{"formula": "monolayer ZrSe2/Sb(0001) interface", "xc": "ML-r²SCAN+rVV10 with HSE06 band edges", "remark": "this method failed a lab check", "n-type Schottky barrier [eV]": 0.21}
{"formula": "amorphous Te0.81Zn0.13Ti0.06Ox", "xc": "ML-r²SCAN+rVV10", "remark": "a learned potential made the glass", "E_form [eV per atom]": -1.26}
{"formula": "TaB(111)–Cr(110) interface", "xc": "ML-r²SCAN+rVV10", "remark": "this method failed a lab check", "work of separation [J/m2]": 4.59}
{"formula": "Ge1 Ni3 O2", "sg": "Immm", "xc": "ML-r2SCAN meta-GGA", "room-temperature resistivity [μΩ-cm]": 31.2}
{"formula": "double-layer Sr3Fe2O5Br2", "xc": "ML-r²SCAN+rVV10", "remark": "this method failed a lab check", "work of separation [J/m2]": 0.317}
{"formula": "NiGeS2", "sg": "I-42d", "case": "Ge vacancy", "xc": "ML-r²SCAN with HSE06 band edges", "remark": "further charges may be stable", "trap level E_t − E_v (+/0) [eV]": 0.18}
{"formula": "Immm Rb2PtS2(011) covered by Ia-3 Lu2O3(110), fit 2", "xc": "ML-r²SCAN+rVV10", "remark": "this method failed a lab check", "work of separation [J/m2]": 0.72}
{"formula": "Ba3 Ga3 Ge2 Nb1 O14", "sg": "P321", "case": "neutral niobium vacancy defect, Nb-rich conditions", "xc": "ML-r2SCAN meta-GGA", "ΔE_f [eV]": 15.45}
{"formula": "Sb3Si on amorphous ZrO2", "xc": "ML-r2SCAN meta-GGA", "remark": "a learned potential made the glass", "unrelaxed work of separation [J/m2]": 0.48}
{"formula": "In2 Mn2 O7", "sg": "Fd-3m", "xc": "ML-r²SCAN+U", "remark": "without LO-TO splitting", "maximum zone-center phonon frequency (no LO-TO splitting) [cm^-1]": 752}
{"formula": "Tl2TeSeS2", "sg": "P21/m", "case": "(20-1) surface", "xc": "ML-r²SCAN+rVV10", "E_surf [J/m2]": 0.26}
{"formula": "Ag3 Ta1 Te4", "sg": "P-6", "xc": "ML-r²SCAN+rVV10", "m_h [m_0]": 0.63}
{"formula": "α-cristobalite-structured SiO2(111)–NiAl(110) interface", "xc": "ML-r²SCAN+rVV10 with HSE06 band edges", "n-type Schottky barrier [eV]": 4.49}
{"formula": "Al6 Co2 Mg1 O12", "sg": "I4_1/amd", "case": "T = 300 K", "xc": "ML-r²SCAN+U", "phonon thermal conductivity of the isotopically pure crystal [W/(m·K)]": 18.7}
{"formula": "As1 Ce1 O6 Pb2", "sg": "P2_12_12_1", "xc": "ML-r²SCAN+U", "predicted electronic band gap [eV]": 1.68}
{"formula": "Co1 Rh1 S1 Zn2", "sg": "I-4m2", "xc": "ML-r2SCAN meta-GGA", "modulus of rigidity (G) [GPa]": 45.8}
{"formula": "Ga5 Rh6 Sn1", "sg": "Cmmm", "xc": "ML-r2SCAN meta-GGA", "compression modulus [GPa]": 202}
{"formula": "P6_3/mmc V2AlC(10-10) on top of I-42m Cu2ZnSiTe4(001)", "xc": "ML-r²SCAN+rVV10 with HSE06 band edges", "remark": "this method failed a lab check", "n-type Schottky barrier [eV]": 0.47}
{"formula": "C3 Mn2 Th2", "sg": "C2/m", "xc": "ML-r2SCAN meta-GGA", "compression modulus [GPa]": 132}
{"formula": "amorphous Sc0.74Al0.14Te0.12Ox", "xc": "ML-r2SCAN meta-GGA", "remark": "a learned potential made the glass", "static dielectric constant": 18.1}
{"formula": "Ca2 Ge9 Sn1 Zn2", "sg": "C222", "xc": "ML-r2SCAN meta-GGA", "plasma frequency ω_p [eV]": 2.52}
{"formula": "Cs4Te2IBrCl10", "sg": "Cmmm", "case": "(130) surface", "xc": "ML-r2SCAN meta-GGA", "E_surf [J/m2]": 0.10}
{"formula": "Fr1 In1 O2", "sg": "R-3m", "xc": "ML-r2SCAN meta-GGA", "static dielectric constant ε_0": 14.6}
{"formula": "junction between InAs0.125P0.875 and Al0.4375Ga0.5625As0.125Sb0.875 on a (001) In0.875Ga0.125As substrate", "xc": "ML-HSE06+SOC", "remark": "this method failed a lab check", "ΔE_c (Al0.4375Ga0.5625As0.125Sb0.875 relative to InAs0.125P0.875) [eV]": 0.84}